Machine-learning estimates, not calculations

| Formula | Case | Method | Energy gain upon S_O(+4) + Se_O(+2) → S_O–Se_O(+6) [eV] |
|---|---|---|---|
| ferroelectric orthorhombic HfO2 | S replacing an O atom next to Se in place of one O atom | ML-HSE06 | 0.14 |